Approximate values from a learned model for known or invented materials (not simulated directly).

Compound & Symmetry & Functional & Optical dielectric constant calculated with r2SCAN \\
\hline
MgBaSi2P4 & I-4 & ML-DFT (r2SCAN) & 9 \\